Values estimated by a neural network (not simulated directly)

Compound	Symmetry	Method	Result
hexagonal Co4 Ga15 Li39 Ta2	P63mc	ML-DFT-r2SCAN	plasma frequency ωp 2.0 eV
orthorhombic Ge1 Mg3 Nb1 Pt2 Y2	Amm2	ML-DFT-r2SCAN	plasma frequency ωp 2.6 eV
monoclinic Au1 Cu2 Ir8	C2/m	ML-DFT-r2SCAN	plasma frequency ωp 3.7 eV
tetragonal Bi1 K1 Sb1 Zn1	I4/mmm	ML-DFT-r2SCAN	plasma frequency ωp 4.2 eV
monoclinic Pb2 Rh8 Se1	C2/m	ML-DFT-r2SCAN	plasma frequency ωp 2.8 eV
orthorhombic Au2 Ca6 Ni4 P3	Pbam	ML-DFT-r2SCAN	plasma frequency ωp 2.5 eV
trigonal Ni7 Re1	P3m1	ML-DFT-r2SCAN	plasma frequency ωp 3.0 eV
La4MnAlAg	P63/mmc	ML-DFT-r2SCAN	plasma frequency ωp 2.2 eV
tetragonal Al1 Nb5 Sc4	P4/mmm	ML-DFT-r2SCAN	plasma frequency ωp 3.5 eV
tetragonal Ag2 Au1 Zn1	P4/mmm	ML-r2SCAN, from the Fermi surface	average unscreened plasma frequency 8.5 eV
MgB2C	Amm2	ML-DFT-r2SCAN	plasma frequency ωp 3.8 eV
orthorhombic Fe6 Nb5 Zn1	Immm	ML-DFT-r2SCAN	plasma frequency ωp 2.7 eV
cubic C6 Fe20 Mo3	Fm-3m	ML-DFT-r2SCAN	plasma frequency ωp 2.1 eV
cubic Ru2 Ta1 Y1	Fm-3m	ML-DFT-r2SCAN	plasma frequency ωp 3.0 eV
cubic Ba2 Bi1 Ga1 O6	Fm-3m	ML-DFT-r2SCAN	plasma frequency ωp 1.0 eV
rhombohedral Co1 Ga1 Pt10 Zn4	R-3m	ML-DFT-r2SCAN	plasma frequency ωp 4.3 eV